Learned estimates of DFT results for real and hypothetical materials (not calculations).

LaP(100) [Fm-3m] with an YSi2(10-10) [P6/mmm] overlayer by ML-r2SCAN+rVV10 => interface dipole Δ 1.2 eV